Estimates for ideal, clean interfaces

ML-estimated r²SCAN+rVV10 gives P42/m PdS(110) on P21/m HfSe3(001) a work of separation of 0.26 J/m².
ML-estimated r²SCAN+rVV10 predicts that Cmcm VB(001) on R-3m MoB2(10-11) has a work of separation of 5.03 J/m².
ML-estimated r²SCAN+rVV10 predicts that the orthorhombic BaI2 (101)/triclinic HfZrO4 (101) [baddeleyite (-101)] interface has a work of separation of 0.79 J/m².
ML-estimated r²SCAN+rVV10 gives the orthorhombic MgGeN2 (100)/trigonal BaMg2P2 (10-11) interface a work of separation of 1.05 J/m².